However they are worded, all statements below give machine-learned estimates of the named method's results, not calculations or measurements. Some random noise has been added.

Using ML-predicted r2SCAN, we find that the bulk-to-interface transfer energy (dopant energy at the best interface site minus that in the semiconductor) for an interstitial Pd atom placed at the Hf2Cu (relaxed from COD 1524980)-on-SiGe(110) interface (remark: an idealized interface) is about -1.4 eV.
For a system consisting of the amorphous Ba0.8La0.2O1.1/Si(001) heterointerface hosting the Zn_i defect (remark: an idealized interface; a learned potential made the glass), the ML-predicted r2SCAN segregation energy is about -0.9 eV.
For GdSi on Si(110) with Ta at an interstitial site at the interface (remark: an idealized interface), the segregation energy per dopant atom at the ML-predicted r2SCAN level of theory is -3.08 eV.
As for substitutional C placed at the YZn-on-Si(110) interface (remark: an idealized interface), the dopant segregation energy (positive if the dopant prefers the semiconductor interior to every interface site) with ML-predicted r2SCAN comes out at -0.8 eV.
This section concerns the Ta interstitial at an interface site in the Ni3Ge/Si(111) stack (remark: an idealized interface), whose minimum segregation energy (interface minus semiconductor interior, at the most favourable site) in ML-predicted r2SCAN is -1.5 eV.
For the segregation energy per dopant atom for one S atom in place of a host Ge atom at the junction of Nb (bcc) and Ge(111) (remark: an idealized interface), the ML-predicted r2SCAN value is -3.0 eV.
System: an interface between HfGe2 and Si(110) containing S on the Si sublattice (remark: an idealized interface); functional: ML-predicted r2SCAN; segregation energy (negative when the best interface site is more stable than a site inside the semiconductor): about -2.9 eV.
Next is PdBi2 (relaxed from COD 9012855) on SiGe(110) with the Ta interstitial at the interface (remark: an idealized interface), where ML-predicted r2SCAN puts the interfacial dopant segregation energy at -2.0 eV.
